Output of a DFT surrogate (not calculations).

When amorphous Ge19Si20As12S46Se3 is calculated with ML-r²SCAN+D3 (remark: a learned potential made the glass), the predicted gap without tail states is 2.0 eV.
We ran ML-r2SCAN on a neutral O vacancy in Hf2SbO2 (I4/mmm) (O-rich) and found that its defect formation energy is 5.8 eV.
When a SbNi electrode on a-Al$_2$O$_3$ is calculated with ML-r2SCAN (remark: a learned potential made the glass), the unrelaxed work of separation is 0.1 J/m².
When SrScHf$_2$N$_4$ (strontium scandium hafnium nitride) (C2/m) is calculated with ML-r2SCAN, the plasma frequency is 4.3 eV.
When CrTiTe$_3$ (chromium titanium telluride) (P2$_1$/m) is calculated with ML-HSE06, the predicted band gap is 0.0 eV.
When P63/mmc Ti3AlC2(0001) on I41/a CaZnF4(101) is calculated with ML-r²SCAN+rVV10 (remark: this method failed a lab check), the work of separation is 2.7 J/m².
When Ba2AgNpO6 (I4/m) is calculated with ML-r²SCAN+U, the predicted band gap is 1.0 eV.
We ran ML-r²SCAN+rVV10 with HSE06 band edges on the P6$_3$/mmc La(0001)/P$\bar{3}$m1 TiS$_2$(0001) contact (remark: this method failed a lab check) and found that its electron barrier is 0.2 eV.